| Formula | Symmetry | System | Theory | Remark | Result |
|---|---|---|---|---|---|
| Ba2SiSb6 | P21/m | N_i | an ML model of the study of a defect (r2SCAN+rVV10, against HSE06's band edges) | further charges may be stable | defect's formation energy in mid-gap, under the growth that favours it 2.60 eV |
| Li2MnO3 | Cmc21 | interstitial O, in the growth that favours it most | ML-r2SCAN with HSE06 band edges | further charges may be stable | formation energy with Fermi level in mid gap 2.41 eV |
| Ca3SiO5 | P63mc | Br_i | an ML model of the study of a defect (r2SCAN, against HSE06's band edges, with one trapped carrier's self-interaction removed) | further charges may be stable | defect's formation energy in mid-gap, under the growth that favours it 2.52 eV |
| AsIO5 | Cc | Al on As's site | an ML model of the study of a defect (r2SCAN, against HSE06's band edges, with one trapped carrier's self-interaction removed) | further charges may be stable | defect's formation energy in mid-gap, under the growth that favours it 1.40 eV |
| GeS | Pnma | Sb on S's site | an ML model of the study of a defect (r2SCAN+rVV10, against HSE06's band edges) | further charges may be stable | defect's formation energy in mid-gap, under the growth that favours it 0.96 eV |
| CaGa4S7 | Pmn21 | interstitial S, in the growth that favours it most | ML-r2SCAN with HSE06 band edges | further charges may be stable | formation energy with Fermi level in mid gap 1.02 eV |
| ordered Mg0.25Cd0.75S | P-43m | S_i, in the growth limit that most favours this defect | ML-r2SCAN+rVV10 with HSE06 band edges | further charges may be stable | formation energy with Fermi level in mid gap 1.55 eV |
| ordered Ga0.2Al0.8N | I-4 | H_i | an ML model of the study of a defect (r2SCAN, against HSE06's band edges, with one trapped carrier's self-interaction removed) | further charges may be stable | defect's formation energy in mid-gap, under the growth that favours it 2.06 eV |
| SnS2 | R-3m | Ga_Sn, in the growth limit that most favours this defect | ML-r2SCAN+rVV10 with HSE06 band edges | further charges may be stable | formation energy with Fermi level in mid gap 1.12 eV |
| Tb3TlSnS7 | P63 | Tb on Sn's site, in the growth that favours it most | ML-r2SCAN with HSE06 band edges | further charges may be stable | formation energy with Fermi level in mid gap 1.18 eV |
| C8H8Cl2O6 | Cm | Zn_i | an ML model of the study of a defect (r2SCAN, against HSE06's band edges, with one trapped carrier's self-interaction removed) | further charges may be stable | defect's formation energy in mid-gap, under the growth that favours it 3.11 eV |
| YTa3N6 | P21/m | Ni_i | an ML model of the study of a defect (r2SCAN, against HSE06's band edges) | further charges may be stable | defect's formation energy in mid-gap, under the growth that favours it 1.22 eV |
| MgCd2Se3 | Imm2 | Cd_i, in the growth limit that most favours this defect | ML-r2SCAN+rVV10 with HSE06 band edges | further charges may be stable | formation energy with Fermi level in mid gap 0.98 eV |
| BaSi2O5 | C2/c | N on O's site, in the growth that favours it most | ML-r2SCAN with HSE06 band edges | further charges may be stable | formation energy with Fermi level in mid gap 1.99 eV |
| Sr3MgO4 | Cmmm | As_O, in the growth limit that most favours this defect | ML-r2SCAN with HSE06 band edges | further charges may be stable | formation energy with Fermi level in mid gap 2.85 eV |
| SrSe | Fm-3m | Tb_Sr, in the growth limit that most favours this defect | ML-r2SCAN with HSE06 band edges | further charges may be stable | formation energy with Fermi level in mid gap -0.88 eV |
| AlSiAs | Imm2 | H_i | an ML model of the study of a defect (r2SCAN+rVV10, against HSE06's band edges) | further charges may be stable | defect's formation energy in mid-gap, under the growth that favours it 1.66 eV |
| Fr4TlBr5 | I4 | Na_Fr, in the growth limit that most favours this defect | ML-r2SCAN+rVV10 with HSE06 band edges | further charges may be stable | formation energy with Fermi level in mid gap 0.38 eV |
| BaRa2Ga2P4 | P-1 | interstitial Ga, in the growth that favours it most | ML-r2SCAN with HSE06 band edges | further charges may be stable | formation energy with Fermi level in mid gap 1.52 eV |
| SrBe2N2 | I4/mcm | Eu_Sr, in the growth limit that most favours this defect | ML-r2SCAN with HSE06 band edges | further charges may be stable | formation energy with Fermi level in mid gap -0.14 eV |
| ScAlO3 | R-3 | Sc_Al, in the growth limit that most favours this defect | ML-r2SCAN with HSE06 band edges | further charges may be stable | formation energy with Fermi level in mid gap 0.53 eV |
| monoclinic Li3BN2 | - | Mg_Li, in the growth limit that most favours this defect | ML-r2SCAN with HSE06 band edges | further charges may be stable | formation energy with Fermi level in mid gap 0.23 eV |
| CdAs2 | I4122 | Sn_As, in the growth limit that most favours this defect | ML-r2SCAN+rVV10 with HSE06 band edges | further charges may be stable | formation energy with Fermi level in mid gap 1.32 eV |
| AcAgOS | P4/nmm | Li_i | an ML model of the study of a defect (r2SCAN, against HSE06's band edges, with one trapped carrier's self-interaction removed) | further charges may be stable | defect's formation energy in mid-gap, under the growth that favours it 1.00 eV |
| CaSi7N10 | Pc | Se_N, in the growth limit that most favours this defect | ML-r2SCAN with HSE06 band edges | further charges may be stable | formation energy with Fermi level in mid gap 2.75 eV |
| CdTe | P63mc | H_i | an ML model of the study of a defect (r2SCAN, against HSE06's band edges) | further charges may be stable | defect's formation energy in mid-gap, under the growth that favours it 1.97 eV |
| AgMg2GaSe4 | I-42m | V_Ag, in the growth limit that most favours this defect | ML-r2SCAN+rVV10 with HSE06 band edges | further charges may be stable | formation energy with Fermi level in mid gap 0.35 eV |
| Al3SbSe3 | Pnma | Al_i, in the growth limit that most favours this defect | ML-r2SCAN with HSE06 band edges | further charges may be stable | formation energy with Fermi level in mid gap 2.02 eV |
| CuVO3 | R-3 | N on O's site, in the growth that favours it most | ML-r2SCAN with HSE06 band edges | further charges may be stable | formation energy with Fermi level in mid gap 2.58 eV |
| MgZnS2 | P-4m2 | Al on Mg's site, in the growth that favours it most | ML-r2SCAN with HSE06 band edges | further charges may be stable | formation energy with Fermi level in mid gap -0.61 eV |
| Y3Sc4BiO12 | R3c | Au_i | an ML model of the study of a defect (r2SCAN, against HSE06's band edges) | further charges may be stable | defect's formation energy in mid-gap, under the growth that favours it 4.51 eV |
| HgGaSbS | R3m | Sn_i | an ML model of the study of a defect (r2SCAN+rVV10, against HSE06's band edges) | further charges may be stable | defect's formation energy in mid-gap, under the growth that favours it 2.11 eV |